Estimates for ideal, clean interfaces

{"formula": "hexagonal Zr5Ge3(0001)/cubic AlP(111)B", "xc": "ML-r2SCAN+rVV10", "remark": "this method failed a lab check: work of separation", "work of interfacial separation [J/m2]": 2.88}
{"formula": "cubic BaO(100)/B2 TlCl(100)", "xc": "ML-r2SCAN+rVV10", "work of interfacial separation [J/m2]": 0.36}
{"formula": "cubic MgAg(100)/trigonal Ti6O(10-10)", "xc": "ML-r2SCAN+rVV10", "work of interfacial separation [J/m2]": 2.86}
{"formula": "tetragonal MnGa(001)/β-ZrMo2O8(001)", "xc": "ML-r2SCAN+rVV10", "remark": "this method failed a lab check: work of separation", "work of interfacial separation [J/m2]": 2.37}
{"formula": "monoclinic Ta2Te3(20-1)/orthorhombic GeS(001)", "xc": "ML-r2SCAN+rVV10", "remark": "this method failed a lab check: work of separation", "work of interfacial separation [J/m2]": 0.26}
{"formula": "TaN(11-20) [P-6m2]/face-centered cubic Al(111)", "xc": "ML-r2SCAN+rVV10", "work of interfacial separation [J/m2]": 3.33}
{"formula": "tetragonal Sr2Nb5O9(001)/orthorhombic CrB(010)", "xc": "ML-r2SCAN+rVV10", "work of interfacial separation [J/m2]": 4.13}
{"formula": "tetragonal TaRu(111)/cubic TbHg(100)", "xc": "ML-r2SCAN+rVV10", "work of interfacial separation [J/m2]": 3.78}
{"formula": "Al(001) deposited on WSi2(110)", "xc": "ML-r2SCAN+rVV10", "remark": "this method has passed no lab check, and failed one on pairs that react", "work of separation (WoS) [J/m2]": 2.71}
{"formula": "rhombohedral Bi2Te3(0001)/trigonal MgAl2C2(10-11)", "xc": "ML-r2SCAN+rVV10", "work of interfacial separation [J/m2]": 0.54}
{"formula": "cubic Ti2C(100)/orthorhombic PtGeSe(100)", "xc": "ML-r2SCAN+rVV10", "remark": "this method failed a lab check: work of separation", "work of interfacial separation [J/m2]": 2.74}
{"formula": "CsCl-type HoMg(100)/hexagonal NiAs(10-10)", "xc": "ML-r2SCAN+rVV10", "work of interfacial separation [J/m2]": 3.47}
{"formula": "Im-3m Na(111) on Fd-3m PrMg2(111)", "xc": "ML-r2SCAN+rVV10", "work of interfacial separation [J/m2]": 0.93}
{"formula": "hexagonal Ti2AlC(0001)/kesterite-type Cu2ZnSnS4(100)", "xc": "ML-r2SCAN+rVV10", "remark": "this method failed a lab check: work of separation", "work of interfacial separation [J/m2]": 3.28}
{"formula": "cubic Nb3Al2C(100)/tetragonal KAlF4(001)", "xc": "ML-r2SCAN+rVV10", "remark": "this method failed a lab check: work of separation", "work of interfacial separation [J/m2]": 0.54}
{"formula": "tetragonal CoPt(001)/monoclinic LaTaO4(100)", "xc": "ML-r2SCAN+rVV10", "remark": "this method failed a lab check: work of separation", "work of interfacial separation [J/m2]": 1.24}
{"formula": "monoclinic ZrS3(001)/monoclinic AlNbO4(001)", "xc": "ML-r2SCAN+rVV10", "work of interfacial separation [J/m2]": 0.25}
{"formula": "Pd(111) deposited on Ti-terminated Ti5Si3(10−11)", "xc": "ML-r2SCAN+rVV10", "remark": "this method has passed no lab check, and failed one on pairs that react", "work of separation (WoS) [J/m2]": 4.63}
{"formula": "tetragonal Y2BiO2(001)/orthorhombic ZrPtGe(001)", "xc": "ML-r2SCAN+rVV10", "work of interfacial separation [J/m2]": 2.59}
{"formula": "NaCl-type KH(110)/cubic CaO(100)", "xc": "ML-r2SCAN+rVV10", "work of interfacial separation [J/m2]": 0.44}
{"formula": "Pm-3m YMg(110) on P4/mbm Mo3B2(201)", "xc": "ML-r2SCAN+rVV10", "work of interfacial separation [J/m2]": 3.25}
{"formula": "Fe2P-type Pd2Si(0001)/orthorhombic Hf3AlN(001)", "xc": "ML-r2SCAN+rVV10", "work of interfacial separation [J/m2]": 3.74}
{"formula": "Zn(0001) on O-ended PdCoO2(0001) (delafossite structure)", "xc": "ML-r2SCAN+rVV10", "remark": "this method has passed no lab check, and failed one on pairs that react", "work of separation (WoS) [J/m2]": 2.86}
{"formula": "rhombohedral SrUO4(01-12)/TiO2(110) [P4_2/mnm]", "xc": "ML-r2SCAN+rVV10", "work of interfacial separation [J/m2]": 1.25}
{"formula": "CsCl-type HoRh(110)/cubic NiAl(110)", "xc": "ML-r2SCAN+rVV10", "work of interfacial separation [J/m2]": 2.97}
{"formula": "GdFeO3-type SrRuO3(010)/cubic AgBr(100)", "xc": "ML-r2SCAN+rVV10", "remark": "this method failed a lab check: work of separation", "work of interfacial separation [J/m2]": 1.25}
{"formula": "R-3m PdCoO2(0001) on Pmn21 TaIrTe4(001)", "xc": "ML-r2SCAN+rVV10", "work of interfacial separation [J/m2]": 2.35}
{"formula": "tetragonal Ti2N(110)/rhombohedral InSe(0001)", "xc": "ML-r2SCAN+rVV10", "remark": "this method failed a lab check: work of separation", "work of interfacial separation [J/m2]": 2.66}
{"formula": "Pb(001) deposited on B-terminated HfB2(0001)", "xc": "ML-r2SCAN+rVV10", "remark": "this method has passed no lab check, and failed one on pairs that react", "work of separation (WoS) [J/m2]": 2.02}
{"formula": "cubic HoTl(111)/orthorhombic ScGe2(010)", "xc": "ML-r2SCAN+rVV10", "work of interfacial separation [J/m2]": 2.28}
{"formula": "Cu(001) deposited on LaGaO3(100)", "xc": "ML-r2SCAN+rVV10", "remark": "this method failed a lab check: a work of adhesion's change between two substrates", "work of separation (WoS) [J/m2]": 1.26}
{"formula": "P4132 Ta3Al2C(110) on Pm-3n Mo3Si(110)", "xc": "ML-r2SCAN+rVV10", "work of interfacial separation [J/m2]": 5.38}